Machine-learning estimates, not calculations

ML-predicted r2SCAN+rVV10 run on Pd(001) on a wolframite-type InTaO4(010) substrate (remark: this method failed a lab check: a work of adhesion's change between two substrates) finished: interface separation energy = 1.45 J/m2
ML-predicted r2SCAN+rVV10 run on Pm-3m ScPd3(110) on Fm-3m VN(100) finished: work of separation per unit area = 2.35 J/m2
ML-predicted r2SCAN+rVV10 run on rhombohedral GeSb2Te4(0001) covered by tetragonal NbP(103) (remark: this method failed a lab check: work of separation) finished: work of separation per unit area = 0.6 J/m2
ML-predicted r2SCAN+rVV10 run on rhombohedral RbLuS2(0001) covered by hexagonal Ru(0001) (remark: this method failed a lab check: work of separation) finished: work of separation per unit area = 0.43 J/m2
ML-predicted r2SCAN+rVV10 run on R-3m SrSn2As2(0001) on Cmcm ZrSi2(010) finished: work of separation per unit area = 1.49 J/m2
ML-predicted r2SCAN+rVV10 run on monoclinic LaVO4(010) covered by hexagonal Pd2Ge(10-10) (remark: this method failed a lab check: work of separation) finished: work of separation per unit area = 0.7 J/m2
ML-predicted r2SCAN+rVV10 run on AlB2-type YSi2(10-11) covered by rhombohedral PtTe(0001) finished: work of separation per unit area = 0.79 J/m2
ML-predicted r2SCAN+rVV10 run on orthorhombic SrSi6N8(110) covered by bcc W(110) (remark: this method failed a lab check: work of separation) finished: work of separation per unit area = 3.73 J/m2
ML-predicted r2SCAN+rVV10 run on hexagonal Sr(0001) covered by tetragonal CuAl2(101) finished: work of separation per unit area = 1.77 J/m2
ML-predicted r2SCAN+rVV10 run on hexagonal Na3Sb(10-10) covered by α-Ti3SiC2(0001) (remark: this method failed a lab check: work of separation) finished: work of separation per unit area = 1.29 J/m2
ML-predicted r2SCAN+rVV10 run on cubic LaN(100) covered by D022 NbGa3(112) (remark: this method failed a lab check: work of separation) finished: work of separation per unit area = 1.87 J/m2
ML-predicted r2SCAN+rVV10 run on R32 Ni3S2(10-11) on Fm-3m Co2MnAl(110) finished: work of separation per unit area = 2.36 J/m2